Output of a DFT surrogate for known or invented materials (not first-principles results)

Cu2WS4(001) with a WSi2(001) overlayer
functional: ML-r²SCAN+rVV10 with HSE06 band edges
remark: this method failed a lab check
electron Schottky barrier: 0.7 eV

Ga5Ge3N(0001) [P6_3/mmc] with an Au(100) overlayer
functional: ML-r²SCAN+rVV10 with HSE06 band edges
remark: this method failed a lab check
electron Schottky barrier: 0.4 eV

InNbO4(010) with a SrHg(100) overlayer
functional: ML-r²SCAN+rVV10 with HSE06 band edges
remark: this method failed a lab check
electron Schottky barrier: 0.7 eV

In6WO12(11-20) with a CoGa3(100) overlayer
functional: ML-r²SCAN+rVV10 with HSE06 band edges
remark: this method failed a lab check
electron Schottky barrier: 0.4 eV

Bi2In4S9(001) with an AuZn(110) overlayer
functional: ML-r²SCAN+rVV10 with HSE06 band edges
remark: this method failed a lab check
electron Schottky barrier: 0.6 eV

cubic GaN(110) with a FeNi3(110) overlayer
functional: ML-r²SCAN+rVV10 with HSE06 band edges
remark: this method failed a lab check
electron Schottky barrier: 1.1 eV

hexagonal GaN(0001)A with a TaS2(0001) overlayer
functional: ML-r²SCAN+rVV10 with HSE06 band edges
remark: this method failed a lab check
electron Schottky barrier: 0.4 eV

Sr4P2O(001) with a Rh(110) overlayer, fit 2
functional: ML-r²SCAN+rVV10 with HSE06 band edges
remark: this method failed a lab check
electron Schottky barrier: 0.4 eV

CaZn2P2(10-11) with a NdHg(100) overlayer
functional: ML-r²SCAN+rVV10 with HSE06 band edges
remark: this method failed a lab check; 4f levels left out
electron Schottky barrier: 0.5 eV

Pm-3m NiAl(110) on Pnna GeAsSe(001)
functional: ML-r²SCAN+rVV10 with HSE06 band edges
remark: this method failed a lab check
electron Schottky barrier: 0.9 eV

P-6m2 MoC(11-20) on Pnna BiTaO4(010)
functional: ML-r²SCAN+rVV10 with HSE06 band edges
remark: this method failed a lab check
electron Schottky barrier: 1.3 eV

CaCd2Sb2(10-11) with an Al(110) overlayer
functional: ML-r²SCAN+rVV10 with HSE06 band edges
remark: this method failed a lab check
electron Schottky barrier: 0.5 eV

Si3Ge(210) [diamond structure (310)] with a MoSi2(110) overlayer
functional: ML-r²SCAN+rVV10 with HSE06 band edges
remark: this method failed a lab check
electron Schottky barrier: 0.5 eV

CaF2(110) with a NbAs(001) overlayer
functional: ML-r²SCAN+rVV10 with HSE06 band edges
remark: this method failed a lab check
electron Schottky barrier: 2.3 eV

Sb2TeSe2(0001) with an IrO2(110) overlayer
functional: ML-r²SCAN+rVV10 with HSE06 band edges
remark: this method failed a lab check
electron Schottky barrier: 0.1 eV

ZnGa2Se4(001) with a CuSe2(101) overlayer, fit 3
functional: ML-r²SCAN+rVV10 with HSE06 band edges
remark: this method failed a lab check
electron Schottky barrier: 1.7 eV

SrSi6N8(100) with a NbAs2(10-1) overlayer
functional: ML-r²SCAN+rVV10 with HSE06 band edges
remark: this method failed a lab check
electron Schottky barrier: 2.0 eV

Fm-3m InTe(111) on P42/nmc HfO2(001)
functional: ML-r²SCAN+rVV10 with HSE06 band edges
remark: this method failed a lab check
electron Schottky barrier: 1.6 eV

Pm-3m SrHg(111) on P-3m1 Er2O2Se(0001)
functional: ML-r²SCAN+rVV10 with HSE06 band edges
remark: this method failed a lab check; 4f levels left out
electron Schottky barrier: 0.9 eV

Pnma PtSi(101) on Pbam PbZrO3(001)
functional: ML-r²SCAN+rVV10 with HSE06 band edges
remark: this method failed a lab check
electron Schottky barrier: 1.0 eV

LaYO3(110) with a TiN(100) overlayer
functional: ML-r²SCAN+rVV10 with HSE06 band edges
remark: this method failed a lab check
electron Schottky barrier: 2.4 eV

SrMg2N2(0001) with a Ti2GaC(0001) overlayer
functional: ML-r²SCAN+rVV10 with HSE06 band edges
remark: this method failed a lab check
electron Schottky barrier: 1.1 eV

MgB7(001) with a Ta(100) overlayer
functional: ML-r²SCAN+rVV10 with HSE06 band edges
remark: this method failed a lab check
electron Schottky barrier: 0.7 eV

BeO(10-10) with a TiAlN2(001) [rock salt (100)] overlayer
functional: ML-r²SCAN+rVV10 with HSE06 band edges
remark: this method failed a lab check
electron Schottky barrier: 3.7 eV

NaH(100) with a hexagonal NbN(10-11) overlayer
functional: ML-r²SCAN+rVV10 with HSE06 band edges
remark: this method failed a lab check
electron Schottky barrier: 0.7 eV

hexagonal AgScO2(11-20) with a Ni3S2(10-11) overlayer
functional: ML-r²SCAN+rVV10 with HSE06 band edges
remark: this method failed a lab check
electron Schottky barrier: 1.8 eV

Si3Ge(112) [diamond structure (110)] with a VP(10-10) overlayer
functional: ML-r²SCAN+rVV10 with HSE06 band edges
remark: this method failed a lab check
electron Schottky barrier: 0.4 eV

Pm-3m AuZn(110) on Fm-3m NaBr(100)
functional: ML-r²SCAN+rVV10 with HSE06 band edges
remark: this method failed a lab check
electron Schottky barrier: 2.5 eV

Fm-3m HfB12(111) on R-3m RbErO2(10-14)
functional: ML-r²SCAN+rVV10 with HSE06 band edges
remark: this method failed a lab check; 4f levels left out
electron Schottky barrier: 1.7 eV

ScVO4(101) with a ScSe(100) overlayer
functional: ML-r²SCAN+rVV10 with HSE06 band edges
remark: this method failed a lab check
electron Schottky barrier: 0.3 eV

Li3Sb(110) with a ScAl3(100) overlayer, fit 3
functional: ML-r²SCAN+rVV10 with HSE06 band edges
remark: this method failed a lab check
electron Schottky barrier: 0.4 eV

CaH2(100) with a RuAl(110) overlayer
functional: ML-r²SCAN+rVV10 with HSE06 band edges
remark: this method failed a lab check
electron Schottky barrier: 1.3 eV